Short answer: ML-estimated Debye θ of Sc6SiS5 is 555 K.